Surrogate-model predictions

Calculations on the Cl_N substitutional defect next to N occupying one B site in h-BN (P63/mmc) with estimated HSE06 yield a binding energy (positive if they attract) (Cl_N(0) + N_B(0) → Cl_N–N_B(0)) of 4.12 eV.

Calculations on W occupying one La site next to interstitial Cr in hexagonal La2O3 (P-3m1) with ML-predicted HSE06 yield a neutral complex dissociation energy of 1.51 eV.

With surrogate HSE06, we obtain for Na on the Ge sublattice paired with the Si_Ge substitutional defect at nearest-neighbour distance in quartz-type GeO2 a charge-conserving binding energy for Na_Ge(0) + Si_Ge(0) → Na_Ge–Si_Ge(0) of 0.68 eV.

Calculations on the B_Hf-S_O pair in hafnon, HfSiO4 with ML-HSE06 yield an energy released by the reaction B_Hf(-1) + S_O(0) → B_Hf–S_O(-1) of 1.89 eV.